K4CuAgAs2 (C2/m), (001) surface, from the bulk band edges | ML-HSE06 hybrid DFT | ionization potential 2.42 eV
AgZn2GaO4 (I-42m), (101) surface, from the bulk band edges | ML-r2SCAN meta-GGA | ionization potential 5.85 eV
Li2TlGaO4 (I-42m), (102) surface, from the bulk band edges | ML-r2SCAN meta-GGA | ionization potential 6.44 eV
Zn3Cu3P4OsS13 (Cc), (010) surface, from the bulk band edges | ML-HSE06 hybrid DFT | ionization potential 6.06 eV
K8Rb18Co3Sn2S20 (Cc), (010) surface, from the bulk band edges | ML-HSE06 hybrid DFT | ionization potential 3.30 eV
Ca2CoO4 (Fd-3m), (110) surface, from the bulk band edges | ML-r2SCAN meta-GGA | ionization potential 4.80 eV
NaMnI3 (P63/mmc), (0001) surface, from the bulk band edges | ML-r2SCAN+U+rVV10 | ionization potential 6.40 eV
zinc titanium nitride (I41/amd), (100) surface, from the bulk band edges | ML-HSE06 hybrid DFT | ionization potential 4.64 eV
KAgS (Pnma), (101) surface, from the bulk band edges | ML-r2SCAN meta-GGA | ionization potential 3.91 eV
Ba2LaCuSe4 (P2/m), (001) surface, from the bulk band edges | ML-HSE06 hybrid DFT | ionization potential 3.73 eV
Cs2RbK6P3 (Pmmn), (102) surface, from the bulk band edges | ML-HSE06 hybrid DFT | ionization potential 1.92 eV
germanium oxide (P41212), (101) surface, from the bulk band edges | ML-r2SCAN meta-GGA | ionization potential 8.91 eV